Estimates for ideal, clean interfaces

| Crystal | Theory | Work of separation per unit area [J m-2] |
|---|---|---|
| MgH2(110) (P42/mnm)/TiO2(101) (P42/mnm) | estimated r2SCAN+rVV10 | 1.41 |